an ML model of the study of a defect (r2SCAN, against HSE06's band edges, with one trapped carrier's self-interaction removed) predicts that an Ir-on-Mo substitution in Sr3MoO6 [R-3] (remark: further charges may be stable) has a defect formation enthalpy at mid-gap EF under the growth conditions most favourable to the defect of 1.49 eV.